Surrogate-model predictions

{"formula": "Pm-3m YZn(100) on Fm-3m CaS(100)", "xc": "surrogate r²SCAN+rVV10", "remark": "this method failed a lab check: work of separation", "work of separation [J/m²]": 0.95}
{"formula": "P21/c NdS2(010) on R-3m Ba2NF(10-14)", "xc": "surrogate r²SCAN+rVV10", "work of separation [J/m²]": 1.19}
{"formula": "AuBr (001) [P42/ncm]/CaTe (100) [Fm-3m] interface", "xc": "surrogate r²SCAN+rVV10", "work of separation [J/m²]": 0.24}
{"formula": "Ba2MgWO6 (100) [Fm-3m]/CoCr2O4 (100) [Fd-3m] interface", "xc": "surrogate r²SCAN+rVV10", "work of separation [J/m²]": 2.09}
{"formula": "VTc (100) [Pm-3m]/GeTe (110) [Fm-3m] interface", "xc": "surrogate r²SCAN+rVV10", "remark": "this method failed a lab check: work of separation", "work of separation [J/m²]": 3.17}
{"formula": "Cr (100) [Im-3m]/HfB2 (11-20) [P6/mmm] interface", "xc": "surrogate r²SCAN+rVV10", "work of separation [J/m²]": 4.23}
{"formula": "In (001) [I4/mmm]/FeNi3 (100) [Pm-3m] interface", "xc": "surrogate r²SCAN+rVV10", "work of separation [J/m²]": 2.72}
{"formula": "KN3 (112) [I4/mcm]/BaO (100) [Fm-3m] interface", "xc": "surrogate r²SCAN+rVV10", "work of separation [J/m²]": 0.28}
{"formula": "NiTe2 (0001) [P-3m1]/TiSi2 (021) [Cmcm] interface", "xc": "surrogate r²SCAN+rVV10", "work of separation [J/m²]": 1}
{"formula": "Ce(111) on IrSi(011) (MnP structure)", "xc": "surrogate r²SCAN+rVV10", "remark": "this method has passed no lab check, and failed one on pairs that react", "work of separation [J/m²]": 3.7}
{"formula": "Fm-3m Cu(111) on C2 Ni5Ge3(100)", "xc": "surrogate r²SCAN+rVV10", "work of separation [J/m²]": 3.17}
{"formula": "NbN (100) [Fm-3m]/TiRe (100) [Pm-3m] interface", "xc": "surrogate r²SCAN+rVV10", "work of separation [J/m²]": 6.7}